# A fitted model's guesses for possibly hypothetical materials (not simulated directly)

With ML-r2SCAN on a learned potential's paths, we obtain for vacancy-mediated Al self-diffusion in SrSmAlO$_{4}$ (I4mm) (ion charge: 2, path: the easiest) a migration energy barrier of 2.95 eV.
With ML-r²SCAN, we obtain for amorphous Zr97Ni3 oxide (remark: a learned potential made the glass) a static dielectric constant of 24.2.
Calculations on the Ir(111)–HfSe$_{2}$ monolayer interface with ML-r2SCAN+rVV10 with HSE06 band edges (remark: this method failed a lab check) yield a barrier height Φ$_{Bn}$ of 0.43 eV.
With ML-r²SCAN, we obtain for Fe-B-Cu metallic glass (8 at.% B and 7 at.% Cu, balance Fe) (remark: a learned potential made the glass; the modulus is about 15% above a fully relaxed glass's) a Young's modulus of 147 GPa.
With ML-r2SCAN with HSE06 band edges, we obtain for a RhPb$_{2}$ contact on F-terminated diamond(001) (remark: this method failed a lab check) a barrier height Φ$_{Bn}$ of 1.16 eV.
With ML-r²SCAN, we obtain for La$_{3}$Zn$_{3}$Al (C2/m) a plasma energy ħω_p of 2.16 eV.
Calculations on a $\mathrm{V_{Sr}}$ center in tristrontium aluminate (C2/c) with ML-DD-RSH-CAM (remark: further charges may be stable) yield a (0/−) acceptor level above the valence band of 2.03 eV.
Calculations on Ti$_{2}$BiSb$_{2}$Te (C2/m) with ML-r²SCAN yield a formation energy from the elements of -0.43 eV per atom.
Calculations on HfCd$_{8}$Sn$_{4}$Ge$_{3}$P$_{16}$ (I-4) with ML-r²SCAN yield a static k value of 13.1.
Calculations on Ba3In2Ga9Si4 (Immm) with ML-r²SCAN yield a plasma energy ħω_p of 4.00 eV.
Calculations on Sr$_{8}$Y$_{4}$Bi$_{6}$N$_{3}$ (I4/mmm) with ML-r2SCAN, quasi-harmonic to first order yield a mean linear thermal expansion coefficient at room temperature from r2SCAN of 13.7 10⁻⁶/K.
Calculations on Sn on Bi's site in LaBiCu2O2Se2 (P4mm) (in the growth that favours it most) with ML-r2SCAN with HSE06 band edges (remark: further charges may be stable) yield a formation energy (E$_{F}$ = E$_{g}$/2) of 1.59 eV.
With ML-r²SCAN, we obtain for Rb2Lu2TlBr2F15 (Cm) (remark: without LO-TO splitting) a top zone-centre optical mode of 579 1/cm.
With ML-r2SCAN+rVV10 with HSE06 band edges, we obtain for a $\mathrm{Bi_{Se}}$ center in La$_{3}$BiO$_{4}$Se$_{3}$ (Amm2) (remark: further charges may be stable) a (0/−) acceptor level above the valence band of 1.04 eV.
With ML-r²SCAN, we obtain for Sc$_{6}$Co$_{5}$Ni$_{3}$Ag$_{2}$Ru$_{4}$ (P4/mmm) an estimated band gap of 0.00 eV.
With ML-r2SCAN with hybrid band edges, we obtain for an a-Ta$_{0.9}$Hf$_{0.1}$O$_{2.45}$/In$_{2}$AsP stack (remark: a learned potential made the glass; this method failed a lab check) a conduction band offset (Ta$_{0.9}$Hf$_{0.1}$O$_{2.45}$ relative to In$_{2}$AsP) of 2.25 eV.
Calculations on In(TeO$_{3}$)Br (P2$_{1}$/c) with ML-r2SCAN and r2SCAN+rVV10 yield an ε$_{∞}$ of 4.36.
Calculations on V5B6 (I41/amd) with ML-r2SCAN, quasi-harmonic to first order yield a mean linear thermal expansion coefficient at room temperature from r2SCAN of 5.3 10⁻⁶/K.
With ML-r²SCAN, we obtain for a-SiBBaON (26.6 at.% Si, 10.9 at.% B, 2.8 at.% Ba, 34.6 at.% O and 25.1 at.% N) (remark: a learned potential made the glass) a static dielectric constant of 6.13.
With ML-r²SCAN, we obtain for amorphous As9Ge14Ta77 (remark: a learned potential made the glass) a static dielectric constant of 19.1.
Calculations on CuZn(110) on TaC(110) (rock salt structure) with ML-r2SCAN+rVV10 (remark: this method failed a lab check) yield a work of separation of 3.44 J m⁻².
With ML-r²SCAN, we obtain for the (101) facet of CuGe(PO$_{4}$)$_{2}$ (Pnma) (from the bulk band edges) an ionisation energy of 7.96 eV.
With ML-r2SCAN+rVV10 with HSE06 band edges, we obtain for Cu(111) on In2O3(01−12) (corundum structure) a barrier height Φ$_{Bn}$ of -0.03 eV.
With an ML model of the study of adsorption in HSE06+D4 (starting from r2SCAN's structures), we obtain for the (021) surface of Sr10Ca5Sn2Sb10P12 (P21/c) an energy of adsorption of hydrogen from D4-corrected HSE06 of -0.38 eV.